Estimated by a model fitted to DFT

m-HfO2, In_Hf–Se_O complex by estimated HSE06 (remark: shallow levels aren't counted) → transition level below conduction band (+1/-1) 3.62 eV